ML estimates for known or invented materials (not simulated directly):

ML-r2SCAN run on YMg3BeTe15 [Pm] finished: shear modulus G = 11.3 GPa